HgAs2S4 is characterized by a room-temperature ML-estimated high-frequency dielectric constant of 7.4.
ML-estimated high-frequency dielectric constant (Cs0.6Rb0.4O1.87): 2.67